Machine-learning estimates, not calculations

HfZrO4 (Pc), Cd_Hf-Ta_Hf pair, an ordered alloy | ML-predicted HSE06 | binding energy (positive if they attract) (between neutral defects) 4.02 eV
bixbyite In2O3, S occupying one O site and Li at an interstitial site side by side | ML-HSE06 | binding energy (positive if they attract) (S_O(+6) + Li_i(+1) → S_O–Li_i(+7)) -1.64 eV
BeO (P63mc), vacancy-mediated phosphorus diffusion, wurtzite, on O's site, paired with a vacancy of O, charge -1 | estimated r2SCAN | energy barrier for diffusion (excluding formation) 4.96 eV
cubic diamond (C), P_C substitution next to a Na_i interstitial | estimated HSE06 (remark: shallow levels aren't counted) | 0/-1 thermodynamic level (from VBM) 4.95 eV
wurtzite ZnO (P63mc), As_Zn-Sn_Zn pair | ML-HSE06 | binding energy of the neutral pair 0.27 eV
β-Si3N4 (P63/m), 1NN complex of C on the Si sublattice with Mn at an interstitial site | ML-predicted HSE06 (remark: shallow levels aren't counted) | thermodynamic +3/+2 level above the valence band 0.11 eV
α-quartz SiO2, nearest-neighbor pair of substitutional Ca on the Si sublattice and C at a Si site | ML-predicted HSE06 | E_B (neutral) 1.72 eV
garnet Y3Al5O12, C on interstitial sites [-2] | ML-predicted r2SCAN | migration barrier 1.23 eV
cuprite Cu2O, substitutional F on the O sublattice next to N on the O site | ML-HSE06 | binding energy (positive if they attract) (F_O(+1) + N_O(0) → F_O–N_O(+1)) 0.07 eV
rock-salt MgO, vacancy-mediated Sn_Mg (V_Mg partner) with charge -2 | ML-predicted HSE06 | migration enthalpy 2.37 eV
monoclinic HfO2, substitutional arsenic on the oxygen sublattice next to substitutional yttrium on the hafnium sublattice | ML-estimated HSE06 | binding energy with pair and constituents neutral 2.42 eV
A-type La2O3, C on La's site next to a vacancy of La | estimated HSE06 (remark: shallow levels aren't counted) | 0/-2 level relative to the VBM 1.49 eV
SrTiO3 (I4/mcm), F in interstitial configuration with charge -1, tetragonal | ML-estimated HSE06 | migration barrier 1.04 eV
zinc-blende InP (F-43m), complex of the Na interstitial and a single Si atom replacing In at nearest-neighbour separation | estimated HSE06 | association energy for Si_In(+1) + Na_i(+1) → Si_In–Na_i(+2) -0.4 eV
zinc-blende GaAs (F-43m), cadmium replacing a gallium atom paired with lithium substituting for gallium | estimated HSE06 | binding energy for Cd_Ga(-1) + Li_Ga(-1) → Cd_Ga–Li_Ga(-2) -0.11 eV
Sc2O3 (Ia-3), W(i) [0], bixbyite | ML-predicted r2SCAN | hopping barrier for long-range diffusion 2.11 eV
InGaZnO4 (P2/m), cadmium replacing a gallium atom paired with fluorine substituting for oxygen, an ordered alloy | ML-HSE06 | fixed-charge binding energy for Cd_Ga(0) + F_O(+1) → Cd_Ga–F_O(+1) 0.34 eV
TiN, vacancy-mediated vanadium diffusion on the N sublattice | surrogate DFT (r2SCAN) | migration barrier 4.1 eV
zinc-blende GaSb (F-43m), F_Sb-H_i pair | ML-HSE06 | neutral-state association energy 1.71 eV
c-BN, complex of Mo at a site normally held by B and the Sc-on-B substitution at nearest-neighbour separation | estimated HSE06 | energy gain upon Mo_B(0) + Sc_B(0) → Mo_B–Sc_B(0) 0.51 eV
zinc-blende CdTe, Ag_Cd-Fe_i pair | estimated HSE06 | equilibrium binding energy at mid-gap 0.48 eV
zinc-blende SiGe (F-43m), Ca at a site normally held by Si with an interstitial H atom as its nearest neighbour, an ordered alloy | ML-predicted HSE06 | neutral complex dissociation energy 1.61 eV
orthorhombic Si2N2O, C occupying one N site next to the Y_Si substitutional defect | surrogate HSE06 (remark: shallow levels aren't counted) | thermodynamic +3/+2 level above the valence band 0.19 eV
β-Ga2O3, Se atom occupying an O site next to Zn replacing a Ga atom | estimated HSE06 (remark: shallow levels aren't counted) | ε(+1/-1) − E_V 1.93 eV
tetragonal rutile SnO2, Ca occupying one Sn site and the Mg-on-Sn substitution side by side | ML-estimated HSE06 (remark: shallow levels aren't counted) | transition level for +1/0 relative to the VBM 0.26 eV
w-AlN, Nb occupying one Al site immediately neighbouring a single Ge atom replacing Al | ML-HSE06 | binding energy with the Fermi level at the conduction band's bottom 0.87 eV
GaN, Au on interstitial sites, q = -1, wurtzite | ML-estimated r2SCAN | migration barrier 0.88 eV
BAs, -3 state of interstitial N, zinc-blende | surrogate r2SCAN | migration barrier 1.83 eV
bulk 2H-WS2, nearest-neighbour pair of Ge substituting for W and Ta at a site normally held by W | estimated HSE06 | binding energy for Ge_W(0) + Ta_W(-1) → Ge_W–Ta_W(-1) -0.07 eV
rhombohedral LaAlO3, Ge_Al-Cu_i pair | surrogate HSE06 | binding energy when E_F lies at the conduction band's bottom 0.5 eV
NiSi2 (Fm-3m), O_Si-V_Si pair, fluorite-type | ML-estimated r2SCAN | long-range migration barrier 1.59 eV
HfSiO4 (I41/amd), complex of Zr on the Hf site and a Be atom at an interstitial site | surrogate HSE06 (remark: shallow levels aren't counted) | -2/-3 thermodynamic level below the CBM 0.14 eV